Predictions of a model fitted to DFT (not simulated directly)

Calculations on Ag4Mn5F30 [P-1, triclinic] with ML-r²SCAN+U+rVV10 yield a rigidity modulus of 16.0 GPa.

With ML-HSE06 + SOC, we obtain for AlAs0.75Sb0.25/Hg0.4375Zn0.5625S0.4375Se0.4375Te0.125 on GaAs(001) (remark: this method failed a lab check) a conduction band offset ΔEc (positive if lower in AlAs0.75Sb0.25) of -0.83 eV.

With ML-r²SCAN+rVV10, we obtain for a-Ge0.1As0.33Sb0.34Se0.23 (remark: a learned potential made the glass) a formation energy per atom of 0.02 eV per atom.

With ML-HSE06 + SOC, we obtain for the Ge0.9375Sn0.0625–GaAs0.5625Sb0.4375 heterointerface, (001) orientation, at the in-plane lattice constant of Si0.75Ge0.25 (remark: this method failed a lab check) a valence band offset ΔEv (positive if lower in GaAs0.5625Sb0.4375) of 0.16 eV.

With ML-r²SCAN+rVV10, we obtain for a neutral Ag vacancy in Ag3SbS4 [Pmn21] (Ag-rich) a formation enthalpy of 0.81 eV.

Calculations on the (010) face of Cs3AlGe2Se7 [C2/c, monoclinic] (from the bulk band edges) with ML-r2SCAN yield a valence band maximum below the vacuum level of 4.60 eV.

Calculations on the WSi2(110)/ML GaSe contact with ML-r²SCAN+rVV10 with HSE06 band edges (remark: this method failed a lab check) yield a barrier height ΦBn of 0.68 eV.

Calculations on LiGaGeSe4 [P-1, triclinic] with ML-HSE06 yield an estimated band gap Eg of 2.55 eV.

With ML-r2SCAN, we obtain for GdSbO4 [P21/c] an ε_inf of 4.06.

With ML-r2SCAN, we obtain for La8Mg2Zr [P-4m2, tetragonal] an estimated band gap Eg of 0.00 eV.

Calculations on CsGaHfCl6 [P312, trigonal] with ML-HSE06 yield an estimated band gap Eg of 4.28 eV.

Calculations on Ba3GaAg21Te14Au7 [C2, monoclinic] with ML-r²SCAN+rVV10 yield a bulk modulus B of 56 GPa.